According to ML-r2SCAN meta-GGA, cubic Be₄OsGe [F4̄3m] has a bulk modulus of 195 GPa.